Surrogate-model predictions

* 4H-SiC, complex formed by a C antisite on the Si site and Li in an interstitial position ($\mathrm{C_{Si}}$–$\mathrm{Li_{i}}$): ML-predicted HSE06 binding energy (positive if they attract) (between neutral defects) 0.66 eV
* diamond-cubic Ge in Fd-3m, Ga on Ge's site next to interstitial C: surrogate HSE06 binding energy (positive if they attract) (Ga_Ge(-1) + C_i(+1) + h⁺ → Ga_Ge–C_i(+1)) 0.81 eV
* ceria (CeO$_{2}$) in Fm$\bar{3}$m, no. 225, complex formed by a substitutional Ca impurity at the Ce site and Fe in an interstitial position ($\mathrm{Ca_{Ce}}$–$\mathrm{Fe_{i}}$): estimated HSE06 binding energy (positive if they attract) (Fermi level at mid-gap) 1.42 eV
* m-ZrO$_{2}$, complex formed by a substitutional Sc impurity at the Zr site and a substitutional Se impurity at the O site ($\mathrm{Sc_{Zr}}$–$\mathrm{Se_{O}}$): ML-HSE06 binding energy (positive if they attract) (Fermi level at mid-gap) 0.25 eV
* α-Al$_{2}$O$_{3}$, complex formed by a substitutional Y impurity at the Al site and a substitutional Zr impurity at the Al site ($\mathrm{Y_{Al}}$–$\mathrm{Zr_{Al}}$): ML-estimated HSE06 binding energy (positive if they attract) (Fermi level at mid-gap) 0.19 eV
* wurtzite AlN, complex formed by a N vacancy and vanadium in an interstitial position: ML-predicted HSE06 binding energy (positive if they attract) (v_N(0) + vanadium_i(+1) → v_N–vanadium_i(+1)) 2.38 eV
* cassiterite (SnO$_{2}$), complex formed by a substitutional Ca impurity at the Sn site and a substitutional Ge impurity at the Sn site ($\mathrm{Ca_{Sn}}$–$\mathrm{Ge_{Sn}}$): estimated HSE06 binding energy (positive if they attract) (between neutral defects) 0.61 eV
* HfO2 in Pca21, P on Hf's site next to Ta on Hf's site: ML-estimated HSE06 binding energy (positive if they attract) (Fermi level at the host's own trapped hole's level) 0.31 eV
* diamond cubic Si in Fd$\bar{3}$m, no. 227, complex formed by C in an interstitial position and Cl in an interstitial position ($\mathrm{C_{i}}$–$\mathrm{Cl_{i}}$): ML-HSE06 binding energy (positive if they attract) (C_i(-1) + Cl_i(0) → C_i–Cl_i(-1)) 2.23 eV
* wurtzite ZnO, complex formed by a substitutional Ga impurity at the Zn site and F in an interstitial position ($\mathrm{Ga_{Zn}}$–$\mathrm{F_{i}}$): ML-estimated HSE06 binding energy (positive if they attract) (Fermi level at mid-gap) 0.64 eV
* monoclinic Ga$_{2}$O$_{3}$, complex formed by a substitutional Ca impurity at the Ga site and a substitutional Te impurity at the O site ($\mathrm{Ca_{Ga}}$–$\mathrm{Te_{O}}$): ML-HSE06 binding energy (positive if they attract) (between neutral defects) 1.4 eV
* wurtzite GaN in P6$_{3}$mc, no. 186, complex formed by a substitutional La impurity at the Ga site and Li in an interstitial position ($\mathrm{La_{Ga}}$–$\mathrm{Li_{i}}$): surrogate HSE06 binding energy (positive if they attract) (La_Ga(0) + Li_i(+1) → La_Ga–Li_i(+1)) 0.19 eV
* β-Si3N4 in P63/m, vacancy of Si next to interstitial K: estimated HSE06 binding energy (positive if they attract) (v_Si(-1) + K_i(+1) → v_Si–K_i(0)) 2.61 eV
* cubic Cu$_{2}$O in Pn$\bar{3}$m, no. 224, complex formed by a substitutional Sc impurity at the Cu site and F in an interstitial position ($\mathrm{Sc_{Cu}}$–$\mathrm{F_{i}}$): ML-HSE06 binding energy (positive if they attract) (Sc_Cu(+2) + F_i(-1) → Sc_Cu–F_i(+1)) 1.46 eV
* zinc-blende SiGe in F-43m, N on Si's site next to S on Ge's site, an ordered alloy: ML-predicted HSE06 binding energy (positive if they attract) (Fermi level at mid-gap) 2.16 eV
* monoclinic InGaZnO$_{4}$ in P2/m, no. 10, complex formed by a Ga vacancy and an In vacancy ($\mathrm{V_{Ga}}$–$\mathrm{V_{In}}$), ordered arrangement of the alloy atoms: ML-estimated HSE06 binding energy (positive if they attract) (v_Ga(0) + v_In(-2) → v_Ga–v_In(-2)) 0.83 eV
* cubic CaF$_{2}$ in Fm$\bar{3}$m, no. 225, complex formed by a substitutional La impurity at the Ca site and a substitutional Ta impurity at the Ca site ($\mathrm{La_{Ca}}$–$\mathrm{Ta_{Ca}}$): ML-HSE06 binding energy (positive if they attract) (between neutral defects) 1.37 eV
* zinc-blende GaP, complex formed by a substitutional Te impurity at the P site and Ni in an interstitial position ($\mathrm{Te_{P}}$–$\mathrm{Ni_{i}}$): ML-estimated HSE06 binding energy (positive if they attract) (Te_P(+1) + Ni_i(+1) → Te_P–Ni_i(+2)) -0.4 eV
* zinc-blende GaSb in F$\bar{4}$3m, no. 216, complex formed by a substitutional Be impurity at the Ga site and a substitutional F impurity at the Sb site ($\mathrm{Be_{Ga}}$–$\mathrm{F_{Sb}}$): ML-estimated HSE06 binding energy (positive if they attract) (Fermi level at the conduction band's bottom) 0.14 eV
* alpha-quartz SiO$_{2}$ in P3$_{2}$21, no. 154, complex formed by a substitutional Se impurity at the O site and Li in an interstitial position ($\mathrm{Se_{O}}$–$\mathrm{Li_{i}}$): ML-estimated HSE06 binding energy (positive if they attract) (Fermi level at the valence band's top) -1.56 eV
* h-BN in P63/mmc, W on B's site next to a vacancy of N: ML-estimated HSE06 binding energy (positive if they attract) (Fermi level at the valence band's top) -0.25 eV
* hexagonal La$_{2}$O$_{3}$, complex formed by a substitutional C impurity at the La site and a substitutional Se impurity at the O site ($\mathrm{C_{La}}$–$\mathrm{Se_{O}}$): estimated HSE06 binding energy (positive if they attract) (between neutral defects) 1.86 eV
* monoclinic HfZrO$_{4}$ in Pc, no. 7, complex formed by a substitutional Ga impurity at the Zr site and a substitutional Na impurity at the Hf site ($\mathrm{Ga_{Zr}}$–$\mathrm{Na_{Hf}}$), ordered arrangement of the alloy atoms: surrogate HSE06 binding energy (positive if they attract) (Ga_Zr(0) + Na_Hf(+1) → Ga_Zr–Na_Hf(+1)) 1.06 eV
* bixbyite In2O3 in Ia-3, Ge on In's site next to interstitial N: ML-HSE06 binding energy (positive if they attract) (between neutral defects) 1.25 eV